Machine-learning estimates, not calculations

zinc-blende GaAs, Ge at a site normally held by Ga with Zn on the Ga sublattice as its nearest neighbour | ML-estimated HSE06 | binding energy with the Fermi level at the valence band's top: 0.29 eV
wurtzite AlN, Na_Al-Si_Al complex | ML-predicted HSE06 | binding energy in the neutral charge state: 5.31 eV
zinc-blende AlAs, extra Li atom between lattice sites next to a single Sb atom replacing Al | ML-estimated HSE06 | fixed-charge binding energy for Sb_Al(0) + Li_i(+1) → Sb_Al–Li_i(+1): 0.3 eV
bixbyite Y2O3, N_O substitution paired with interstitial F | estimated HSE06 | complex binding energy with E_F at mid-gap: -0.1 eV
Si2N2O (space group Cmc21), Se on N's site next to interstitial F | ML-predicted HSE06 | binding energy, neutral complex from neutral partners: 5.63 eV
silicon, 1NN complex of an extra N atom between lattice sites with the Al-on-Si substitution | ML-estimated HSE06 | binding energy (positive if they attract) (between neutral defects): 1.64 eV
cubic BN, Hf on the B sublattice and a single Fe atom replacing B on neighbouring sites | ML-HSE06 | charge-conserving binding energy for Fe_B(-1) + Hf_B(-1) → Fe_B–Hf_B(-2): 1.06 eV
InGaZnO4 (space group P2/m), Li at a Zn site paired with a Ta_Ga substitution, an ordered alloy | estimated HSE06 | binding energy (positive if they attract) (Li_Zn(-1) + Ta_Ga(+2) → Li_Zn–Ta_Ga(+1)): 0.87 eV
tungstenite (WS2) (space group P63/mmc), Re occupying one W site and the Nb_W substitutional defect side by side | ML-predicted HSE06 | pair binding energy for a Fermi level at the valence band's top: 0.43 eV
4H-SiC, C on Si's site next to interstitial Li | ML-predicted HSE06 | binding energy when E_F lies at the valence band's top: 0.56 eV
diamond-cubic Ge (space group Fd-3m), complex of Br occupying one Ge site and In substituting for Ge at nearest-neighbour separation | ML-estimated HSE06 | binding energy for E_F pinned at the valence band's top: 1.45 eV
CuAu-I ordered InGaAs2 (space group P-4m2), pair made of substitutional Sc on the Ga site and a vanadium interstitial defect, long-range-ordered alloy | surrogate HSE06 | binding energy (positive if they attract) (Fermi level at mid-gap): 0.24 eV